These calculated values have been blurred a little, so none is exact.

According to approximate r2SCAN with HSE06 band edges, the barrier height Φ$_{Bn}$ for lanthanum monosulfide on an indium arsenide (100) substrate (remark: this method failed its lab check) equals -0.94 eV.
Approximate DFT-r2SCAN puts the metastable (-/2-) thermodynamic transition level above the valence band edge for the Si-N pair (Si$_\text{Y}$–N$_\text{O}$) in C-type yttria at 3.9 eV.
Within approximate DFT-r2SCAN, the 3D migration barrier for Ag-vacancy-assisted migration of Ag-site Mo in fcc silver comes to 0.8 eV.
This section concerns a gallium nitride channel with an a-LaNbO$_{4}$ dielectric (remark: a learned potential made the glass; this method failed a lab check: barrier for electrons), whose conduction band offset (LaNbO$_{4}$ relative to GaN) in approximate r2SCAN with hybrid band edges is about 1.2 eV.
If you need the (0/2-) thermodynamic transition level above the valence band edge for B on N's site next to N on B's site in h-BN (P63/mmc), approximate DFT-HSE06 gives about 3.3 eV.
The predicted conduction band offset of Al$_{0.6875}$Ga$_{0.3125}$P$_{0.1875}$Sb$_{0.8125}$ with respect to InAs for the indium arsenide/Al$_{0.6875}$Ga$_{0.3125}$P$_{0.1875}$Sb$_{0.8125}$ heterojunction, (001) orientation, at the in-plane lattice constant of InAs, using approximate HSE06+SOC, is about 1.1 eV.
For Pd alloyed with Ga (T = 650 K), the approximate DFT-r2SCAN segregation energy at the most favourable site is -0.5 eV.
Based on approximate r2SCAN (VASP, relaxed), the bulk-to-site segregation energy for B for Si in plane 5 (site 2, with 4 Si as neighbours) at a contact of amorphous Ti0.50Si0.50 on Si, sample 1 is estimated at -0.53 eV.
If approximate DFT-r2SCAN is used for the N-N pair (N$_\text{O}$–N$_\text{O}$) in hafnium silicate (#141), the resulting metastable (-/2-) thermodynamic transition level above the valence band edge is 2.3 eV.
When Al-vacancy-assisted migration of Al-site Zr in corundum aluminum oxide (2- charge state) is treated with approximate DFT-r2SCAN, the energy at the top of the highest solute-atom jump is 2.6 eV.
If you need the energy of segregation from the germanium interior to the interface for an interfacial Zn_Ge or Zn_Si defect in the Ge/Si(001) heterostructure (at a coverage of 1.69 × 10¹⁴ atoms cm⁻²), approximate DFT-HSE06 gives about 0.14 eV.
We report the approximate r2SCAN+rVV10 with HSE06 band edges valence band offset of phosphorene with respect to Sb$_{2}$Te$_{3}$ for 1L-antimony telluride/1L-phosphorene (remark: this method failed a lab check: barrier for holes) as 0.3 eV.
